A fitted model's guesses for possibly hypothetical materials (not simulated directly)

CuSc2O3(TeO3) (space group P-1) / ML-r2SCAN+rVV10 / K0: 96 GPa
Ba9Be2Al6Fe4Pd3 (1 0 0) surface (space group Pmm2) / ML-r²SCAN / γ_surf: 0.51 J/m2